Estimates from a network trained on simulations for possibly hypothetical materials:

With ML-r2SCAN+rVV10, we obtain for trigonal MgO2H2 (0001)/cubic BaSnO3 (110) (remark: this method failed a lab check) a work of interfacial separation of 0.51 J/m².

With ML-r2SCAN+rVV10, we obtain for C9H12NaNO3 in #2 an electron effective mass m* of 7.0 m_0.

Calculations on Al6Pt2Pd in #127 with ML-PBEsol yield a predicted bandgap of 0.00 eV.

With ML-r2SCAN+rVV10, we obtain for rhombohedral RbYS2 (10-14)/B1 MgO (100) (remark: this method failed a lab check) a work of interfacial separation of 0.49 J/m².

Calculations on the NbIr/AlAs (001) interface with ML-r2SCAN with HSE06 band edges (remark: this method failed a lab check) yield a Schottky barrier Φn of 0.78 eV.

Calculations on migration of the lanthanum vacancy in lanthanum hafnate in #227 (ion charge: 3, path: the easiest) with ML-HSE06 on a learned potential's paths yield an E_mig of 2.81 eV.

With ML-r2SCAN+U, we obtain for MnVSnHO6 in P63 a valence-band hole effective mass of 5.0 m_0.

With ML-RPBE, we obtain for a HfInAuO5(21-31) slab in #160 a RPBE-calculated hydrogen adsorption energy ΔE_H* of -1.60 eV.

Calculations on a-Si-Sc-Y-O (cation ratio Si:Sc:Y = 52:45:3) with an ML model of a learned potential yield a mass density (ρ) of 2.98 g/cm3.

Calculations on GaAs1−xSbx (x = 0.3125)/In0.375Ga0.625As0.9375P0.0625, strained to GaAs (001) with ML-HSE06 + SOC (remark: this method failed a lab check) yield a valence band offset (first layer relative to the second layer) of 0.35 eV.

Calculations on a-Hf32.2B4O50.4N13.4 with ML-r2SCAN+rVV10 (remark: a learned potential made the glass) yield a mass density (ρ) of 9.20 g/cm3.

With an ML model of a learned potential, we obtain for amorphous Al67Si26Ti7 oxide a mass density (ρ) of 2.74 g/cm3.

With ML-r2SCAN, we obtain for PtCs2H6 in #225 a high-frequency dielectric constant of 2.71.

With ML-HSE06 + SOC, we obtain for In0.6875Ga0.3125As0.875Sb0.125/GaAs1−xSbx (x = 0.9375), strained to In0.1875Al0.8125Sb (001) (remark: this method failed a lab check) a valence band offset (first layer relative to the second layer) of -0.31 eV.

With ML-r2SCAN, we obtain for crystalline TaNiN2 on amorphous ZrO2 with 7 O/nm² between them (remark: a learned potential made the glass) an unrelaxed work of adhesion of 3.78 J/m².

With ML-r2SCAN+U and HSE06, we obtain for FeY3K4C4O14 in #36 a static εr of 9.3.

Calculations on a neutral magnesium monovacancy (V_Mg) in Pd3Mg in #12 (Mg-rich limit) with ML-r2SCAN yield an energy of formation of 3.17 eV.

With ML-r2SCAN, we obtain for strontium metaniobate in #7 a r2SCAN high-frequency relative permittivity of 5.01.

Calculations on Sn(100) on TiB(210) (FeB structure) with ML-r2SCAN+rVV10 (remark: this method failed a lab check) yield a work of separation (WoS) of 2.21 J/m².

With ML-r2SCAN, we obtain for Cd in the Cu matrix (T = 450 K) a GB segregation free energy of -0.52 eV.

With ML-r2SCAN, we obtain for RhNiZr3 in #65 a bulk modulus K of 138 GPa.

With ML-r2SCAN+rVV10 with HSE06 band edges, we obtain for Ru (0001)/MoO3 (100) a Schottky barrier Φn of 0.40 eV.

With ML-r2SCAN, we obtain for a neutral silicon monovacancy (V_Si) in Mn5Si4 in #180 (Si-rich limit) an energy of formation of 1.94 eV.

Calculations on an isolated La solute atom in aluminum in #225 with ML-r2SCAN yield a solution energy E_sol (elemental solute reference) of 0.45 eV.

With ML-r2SCAN+rVV10, we obtain for the TaN (100)/monolayer α-In2Se3 (tetrahedral In down) junction a rigid work of separation of 2.85 J/m².

With ML-r2SCAN+rVV10, we obtain for a SnAl4CaSi4O16(10-11) slab in #147 an ionisation energy of 6.30 eV.

With ML-r2SCAN, we obtain for the (1-10) surface of MgCdF4 in P-1 (from the bulk band edges) an ionisation energy of 8.95 eV.

Calculations on InPtPdNa2 in #156 with ML-r2SCAN+rVV10 yield a shear modulus of 17.8 GPa.

Calculations on Zn2PtCa8 in #12 with ML-r2SCAN yield a bulk modulus K of 25.9 GPa.

With ML-r2SCAN, we obtain for yttrium-phosphorus amorphous alloy (93 at.% Y and 7 at.% P) (remark: a learned potential made the glass) a ΔE_form of -0.11 eV atom⁻¹.

With ML-r2SCAN, we obtain for Ru5V7 in #65 a room-temperature resistivity of 31.2 μΩ·cm.

With ML-r2SCAN with HSE06 band edges, we obtain for the LaPb3/Ge (111) interface (remark: this method failed a lab check) a Schottky barrier Φn of 0.40 eV.